Estimates, from a fitted model

The standard ML-estimated lattice constant a of Li3TbSi2 (P6/mmm) is 5.513 angstroms. The standard ML-estimated bandgap of AgYb<sub>3</sub>S<sub>5</sub> is 1.84 eV.